A fitted model's guesses for materials that may not exist (not first-principles results)

With ML-r²SCAN, we obtain for Mg$_{2}$OSe (I$\bar{4}$2d) an E$_{form}$ of -2.05 eV per atom. Calculations on F$_{6}$LaOTa (P2$_{1}$) with ML-r²SCAN0 yield an E$_{form}$ of -3.91 eV per atom. With ML-r²SCAN, we obtain for Ga$_{3}$NiPt$_{2}$ (Pmma) an E$_{form}$ of -0.55 eV per atom. Calculations on CrMnV$_{6}$ (Amm2) with ML-r²SCAN yield an E$_{form}$ of 0.00 eV per atom.